Estimated by a model fitted to DFT

When a nearest-neighbor pair of a Cl atom at an interstitial site and a Ge atom occupying a Ga site in β-Ga2O3 is calculated with ML-predicted HSE06, the pair binding energy at total charge 0 is 0.57 eV.
We ran ML-HSE06 on the Na_Hf-Se_O complex in baddeleyite-type HfO2 and found that its binding energy with pair and constituents neutral is 4.08 eV.
When Sn on C's site next to interstitial F in diamond is calculated with surrogate HSE06, the binding energy (positive if they attract) (Sn_C(0) + F_i(-1) + h⁺ → Sn_C–F_i(0)) is 1.04 eV.
We ran surrogate HSE06 on a single N atom replacing P adjacent to Al substituting for In in zinc-blende InP in F-43m and found that its binding energy of the 0 complex is 0 eV.
When Sc on Si's site next to Ti on Hf's site in HfSiO4 in I41/amd is calculated with estimated HSE06, the neutral binding energy is 0.53 eV.
We ran surrogate HSE06 on the N_Si-Li_i complex in SiGe, ordered as zinc blende (the real alloy is random) and found that its defect-pair binding energy for N_Si(0) + Li_i(+1) → N_Si–Li_i(+1) is 0.27 eV.
When Cl replacing an O atom next to Sn replacing an Al atom in α-Al2O3 is calculated with ML-estimated HSE06, the complex binding energy for total charge -2 is 1.06 eV.
When a complex of N in place of one O atom and a F atom at an interstitial site in wurtzite BeO is calculated with surrogate HSE06, the binding energy of the -1 complex is 1 eV.
We ran ML-HSE06 on the C_i defect as a nearest neighbour of one Li atom in place of a host Ge atom in quartz-type GeO2 and found that its binding energy, neutral complex from neutral partners is 7.41 eV.
We ran ML-estimated HSE06 on interstitial Cu next to interstitial Li in alpha-quartz SiO2 and found that its pair binding energy at total charge +2 is -0.99 eV.
When a complex of a nickel atom occupying a boron site and a boron vacancy in h-BN in P63/mmc is calculated with surrogate HSE06, the binding energy (attraction positive) for Ni_B(+1) + v_B(0) → Ni_B–v_B(+1) is 3.25 eV.
When a complex of an interstitial Ni atom and a single P atom replacing Ge at nearest-neighbour separation in alpha-Ge is calculated with surrogate HSE06, the charge-neutral pair binding energy is 0.02 eV.
We ran ML-predicted HSE06 on a complex of a single Co interstitial and O at an interstitial site at nearest-neighbour separation in 4H-SiC and found that its binding energy (positive if they attract) (Co_i(+2) + O_i(0) → Co_i–O_i(+2)) is 1.08 eV.
When a Li_Ga substitution paired with a Li atom at an interstitial site in 3C-GaP is calculated with ML-HSE06, the binding energy (positive if they attract) (Fermi level at the conduction band's bottom) is 1.19 eV.
When the Li_Ga-Sb_Ga pair in wurtzite GaN is calculated with ML-predicted HSE06, the binding energy of the complex formed via Li_Ga(-2) + Sb_Ga(+2) → Li_Ga–Sb_Ga(0) is 1.91 eV.
We ran surrogate HSE06 on substitutional Ca on the In sublattice next to substitutional N on the O sublattice in InGaZnO4 in P2/m (an ordered alloy) and found that its binding energy (positive if they attract) (Ca_In(-1) + N_O(+4) → Ca_In–N_O(+3)) is 1.72 eV.
We ran surrogate HSE06 on As on O's site next to interstitial Mn in monoclinic ZrO2 and found that its E_B (neutral) is 2.04 eV.
We ran ML-HSE06 on the H_i-N_i pair in rhombohedral LaAlO3 and found that its binding energy (positive if they attract) (between neutral defects) is 3.81 eV.
When the nearest-neighbour pair of a single P atom replacing La and La at an interstitial site in hexagonal La2O3 is calculated with surrogate HSE06, the binding energy (positive if they attract) (P_La(-3) + La_i(+1) → P_La–La_i(-2)) is 2.89 eV.
We ran ML-predicted HSE06 on Li occupying one Ga site adjacent to S substituting for As in cubic GaAs and found that its binding energy for Li_Ga(-2) + S_As(+1) → Li_Ga–S_As(-1) is 1.18 eV.
We ran ML-HSE06 on the C-on-N substitution and Ga occupying one Si site side by side in β-Si3N4 and found that its fixed-charge binding energy for C_N(+1) + Ga_Si(0) → C_N–Ga_Si(+1) is 0.68 eV.
We ran surrogate HSE06 on a single Li interstitial immediately neighbouring Fe substituting for Si in Si-I and found that its binding energy in the neutral charge state is 0.29 eV.
When Cd on the Hf sublattice next to one Sc atom in place of a host Hf atom in HfZrO4 in Pc (an ordered alloy) is calculated with ML-HSE06, the charge-conserving binding energy for Cd_Hf(0) + Sc_Hf(-1) → Cd_Hf–Sc_Hf(-1) is 0.47 eV.